Estimates, from a fitted model

Columns: ML-estimated enthalpy of formation ΔH_f [eV per atom]; ML-estimated bulk modulus B [GPa]; ML-estimated melting point T_m [K]
RuNi₄F₁₂ -2.16 84 1177
YSO -2.91 104 1806
SrH₂O₂ -2.01 31.8 1016
ScSm₃S₆ -2.33 81 1805
GeSb -0.02 40.8 716
Sr₂GeO₄ -2.86 88 2056
NI₃ [R3̄, No. 148] 0.35 8.6 305
CsNa9O5 -1.42 45.8 1130
La₃Si -0.49 41.5 1426
PtSi2 -0.44 171 1438
Ru₀.₉₆Rh₀.₀₄S₁.₉ -0.69 190 1861
NiSb₃ -0.17 88 947
Li₆AsS₅Cl -1.21 31.3 994
Sr₂RbBr₅ -2.36 17.9 953
Cs₃N -0.11 10.3 571
Mn₂K₃O₄ -1.87 52 1306
FeMg 0.06 72 1208
Ag₂Pd -0.08 132 1361
Rb2NaGdCl6 -2.43 21.7 1005
Ce₂Cl₆O₁₉ -0.73 23.3 465
LaCl₃O₁₂ -0.70 38.2 535
Ni₃Fe₀.₃In₁.₇S₂ -0.46 95 1112
GaKTe₂ -0.82 19.9 1040
CrMnY -0.03 79 1432